{"compound": "Cu2Si2O5", "space_group": "P21", "method": "ML-DFT-HSE06", "estimated energy band gap [eV]": 3.22}
{"compound": "Ba2Sr2Sb2S", "space_group": "I4/mmm", "method": "ML-DFT-HSE06", "estimated energy band gap [eV]": 1.13}
{"compound": "Cs3Sr2AgO4", "space_group": "P31m", "method": "ML-DFT-HSE06", "estimated energy band gap [eV]": 2.94}
{"compound": "Sr3Cd2P2Se2", "space_group": "R-3m", "method": "ML-DD-RSH-CAM with spin-orbit coupling", "estimated energy band gap [eV]": 2.14}
{"compound": "Zn2GeS4", "space_group": "I-42m", "method": "ML-HSE06 with spin-orbit coupling", "estimated energy band gap [eV]": 3.52}
{"compound": "K2BaSrH6", "space_group": "P21/c", "method": "ML-DD-RSH-CAM with spin-orbit coupling", "estimated energy band gap [eV]": 5.25}
{"compound": "Co7SnOF18", "space_group": "P-42m", "method": "ML-DFT-HSE06", "estimated energy band gap [eV]": 2.19}
{"compound": "Rb2TlYCl6", "space_group": "Pna21", "method": "ML-DFT-HSE06", "estimated energy band gap [eV]": 5.32}
{"compound": "Ba3SrSn2O9", "space_group": "P63/mmc", "method": "ML-DFT-HSE06", "estimated energy band gap [eV]": 1.57}
{"compound": "Y8Ge3Bi3PS8", "space_group": "C222", "method": "ML-DFT-HSE06", "estimated energy band gap [eV]": 0.04}
{"compound": "CaY2S2F4", "space_group": "I4/mmm", "method": "ML-DFT-HSE06", "estimated energy band gap [eV]": 2.69}
{"compound": "Rb(H2S)(SH)", "space_group": "P-1", "method": "ML-HSEsol", "estimated energy band gap [eV]": 4.86}
{"compound": "Sr4Ga6O12S", "space_group": "I-43m", "method": "ML-DFT-HSE06", "estimated energy band gap [eV]": 3.97}
{"compound": "Hf2Zr2SnGeO12", "space_group": "P1", "method": "ML-DD-RSH-CAM with spin-orbit coupling", "estimated energy band gap [eV]": 6.57}
{"compound": "KBaAc2CrSiO8", "space_group": "P21", "method": "ML-DFT-HSE06", "estimated energy band gap [eV]": 4.51}
{"compound": "Ga2GeTe", "space_group": "I-42d", "method": "ML-DFT-HSE06", "estimated energy band gap [eV]": 1.08}
{"compound": "TlAg11V12F72", "space_group": "C2/m", "method": "ML-DFT-HSE06", "estimated energy band gap [eV]": 2.11}
{"compound": "Ca3SnSe4", "space_group": "P4/mmm", "method": "ML-DFT-HSE06", "estimated energy band gap [eV]": 0.80}
{"compound": "Si2O3", "space_group": "I-4c2", "method": "an ML model of an optimally tuned hybrid with spin-orbit coupling", "estimated energy band gap [eV]": 7.11}
{"compound": "RbK3Tl2Br6", "space_group": "C2/m", "method": "ML-DFT-HSE06", "estimated energy band gap [eV]": 4.55}
{"compound": "Zn16Ge15Sb32Te", "space_group": "P-4", "method": "ML-HSEsol", "estimated energy band gap [eV]": 0.53}
{"compound": "CsFe(SO3)2", "space_group": "C2/m", "method": "ML-DFT-HSE06", "estimated energy band gap [eV]": 3.07}
{"compound": "Mn2Pb5I13Cl", "space_group": "Cmm2", "method": "ML-DFT-HSE06", "estimated energy band gap [eV]": 2.77}
{"compound": "CuAuGeSe3", "space_group": "Cc", "method": "ML-DFT-HSE06", "estimated energy band gap [eV]": 1.18}